Properties predicted by machine learning for possibly hypothetical materials (not calculations):

Formula & Space group & Method & Result \\
\hline
MoSb4O12 & I4/mmm, no. 139 & ML-HSE06 & high-frequency dielectric constant ε_∞ 4.3 \\
Mg2SO & P63mc, no. 186 & ML-r2SCAN and HSE06 & high-frequency dielectric constant ε_∞ 3.5 \\
Ca2(BSe3)F & Pnma, no. 62 & ML-HSE06 & high-frequency dielectric constant ε_∞ 4.4 \\
Ca3TaN3 & Cmcm, no. 63 & ML-HSE06 & high-frequency dielectric constant ε_∞ 7.5 \\
LiScGeO4 & P4122, no. 91 & ML-r²SCAN & high-frequency dielectric constant ε_∞ 3.6 \\
Y3TaO7 & Cmcm & ML-r²SCAN & clamped-ion permittivity ε_∞ computed with the r2SCAN functional 4.3 \\
MgTl4I6 & P4/mnc & ML-r2SCAN and r2SCAN+rVV10 & high-frequency dielectric constant ε_∞ 5.7 \\
Ga2SnS & I-42d & ML-r²SCAN & high-frequency dielectric constant ε_∞ 14 \\
LuAl3O6 & Pnma, no. 62 & ML-r²SCAN & high-frequency dielectric constant ε_∞ 3.5 \\
Ag2ZrWO6 & R-3, no. 148 & ML-r²SCAN & clamped-ion permittivity ε_∞ computed with the r2SCAN functional 6.2 \\
KRbSi2O5 & P21/c, no. 14 & ML-r²SCAN & high-frequency dielectric constant ε_∞ 2.4 \\
ZnAlF5 & Cm, no. 8 & ML-r²SCAN & clamped-ion permittivity ε_∞ computed with the r2SCAN functional 2.1 \\
NaGaBr4 & P21/c, no. 14 & ML-r2SCAN and r2SCAN+rVV10 & high-frequency dielectric constant ε_∞ 3.0 \\
Bi6PuO12 & R-3 & ML-HSE06 & high-frequency dielectric constant ε_∞ 5.4 \\
Li4NbAsO7 & P-1, no. 2 & ML-r²SCAN & clamped-ion permittivity ε_∞ computed with the r2SCAN functional 3.7 \\
Li7GaFeMoO9 & P2/m, no. 10 & ML-HSE06 & high-frequency dielectric constant ε_∞ 4.0 \\
Ba3Ra3Sr2Ti8O24 & Cmcm, no. 63 & ML-r²SCAN & high-frequency dielectric constant ε_∞ 5.3 \\
ZrCoSb & F-43m & ML-r²SCAN & clamped-ion permittivity ε_∞ computed with the r2SCAN functional 17 \\
Na23In(BN2)12 & Cm, no. 8 & ML-r²SCAN & clamped-ion permittivity ε_∞ computed with the r2SCAN functional 3.1 \\
Ca2PI & R-3m & ML-r2SCAN and r2SCAN+rVV10 & high-frequency dielectric constant ε_∞ 5.4 \\
Ca2NbMoO6 & P21/c & ML-HSE06 & high-frequency dielectric constant ε_∞ 5.4 \\
Na3Ba2UReSiO12 & P-1, no. 2 & ML-r2SCAN0 & high-frequency dielectric constant ε_∞ 3.0 \\
MgNiF4 & I41md, no. 109 & ML-HSE06 & high-frequency dielectric constant ε_∞ 2.2 \\
Gd2Ga9BiO18 & P-1 & ML-HSE06, on the structure from r2SCAN & ε_∞ (HSE06) 3.8 \\